Estimated by a model fitted to DFT

crystal	space group	system	functional	remark	result
rutile TiO$_2$	-	sodium–hydrogen complex (Na$_{\mathrm{i}}$–H$_{\mathrm{i}}$)	surrogate HSE	shallow levels aren't counted	trap level E$_t$ − E$_v$ (2+/+) 3.22 eV
monoclinic ZrO$_2$	P2$_1$/c	copper–vacancy complex (Cu$_{\mathrm{i}}$–V$_{\mathrm{O}}$)	ML-predicted HSE	shallow levels aren't counted	trap depth E$_c$ − E$_t$ (3+/+) 1.99 eV
diamond cubic Si	Fd-3m	Ba on Si's site next to interstitial Fe	ML-predicted HSE	-	pairing energy (energy released on pairing) for neutral defects 1.13 eV
HfO$_2$	Pca2$_1$	nitrogen–lithium complex (N$_{\mathrm{O}}$–Li$_{\mathrm{Hf}}$)	ML-predicted HSE	shallow levels aren't counted	trap level E$_t$ − E$_v$ (2-/3-) 2.87 eV
4H-SiC	P6$_3$mc	scandium–antimony complex (Sc$_{\mathrm{C}}$–Sb$_{\mathrm{Si}}$)	estimated HSE	-	pairing energy (energy released on pairing) for Sb$_{\mathrm{Si}}$[+] + Sc$_{\mathrm{C}}$[0] → (Sb$_{\mathrm{Si}}$-Sc$_{\mathrm{C}}$)[+] 0.51 eV
monoclinic Ga$_2$O$_3$	-	manganese–zinc complex (Mn$_{\mathrm{i}}$–Zn$_{\mathrm{Ga}}$)	ML-estimated HSE	-	pairing energy (energy released on pairing) for E$_F$ at the CBM 0.27 eV
alpha-quartz SiO2	P3221	C on Si's site next to Si on O's site	ML-HSE	shallow levels aren't counted	trap level E$_t$ − E$_v$ (0/-) 5.8 eV
tetragonal SrTiO$_3$	-	nitrogen interstitial migration, q = +5	estimated r²SCAN	-	migration barrier 1.73 eV